Estimated by a model fitted to DFT

Formula; Space group; System; Functional; Result
CdTe; -; +3 state of diffusing Sb interstitials, zinc-blende; estimated HSE06; activation energy for migration 1.05 eV
ZnS; F-43m; As atom at an interstitial site with charge +3, zinc-blende; estimated r2SCAN; migration barrier 1.31 eV
diamond; -; As in interstitial configuration in the +3 charge state; estimated HSE06; kinetic barrier to long-range diffusion 3.68 eV
GaP; F-43m; interstitial Mn atom with charge 0, zinc-blende; ML-predicted r2SCAN; kinetic barrier to long-range diffusion 0.52 eV
Co; P63/mmc; nickel hopping via vacancies, hcp, on Co's site, paired with a vacancy of Co; surrogate r2SCAN; long-range migration barrier 0.81 eV
LaAlO3; R-3c; interstitially diffusing Pd, q = +2, rhombohedral; ML-r2SCAN; migration enthalpy 2.33 eV
ZrO2; P42/nmc; Sc substituting Zr and migrating via a Zr vacancy in the -5 charge state, tetragonal; surrogate r2SCAN; migration barrier 2.98 eV
silicon; -; Mn in interstitial configuration with charge -1; estimated r2SCAN; hopping barrier for long-range diffusion 0.65 eV
ZnTe; F-43m; P_i with charge 0, zinc-blende; surrogate r2SCAN; energy barrier for diffusion (excluding formation) 0.58 eV
MgO; -; Y_Mg–V_Mg pair carrying total charge -1, rock-salt; estimated r2SCAN; migration energy 2.93 eV
ZrSiO4; I41/amd; Te_O-V_O pair with charge +2, zircon-type; ML-estimated r2SCAN; migration barrier 3.05 eV
4H-SiC; -; interstitially diffusing Ta, q = +5; ML-estimated HSE06; migration barrier 2.08 eV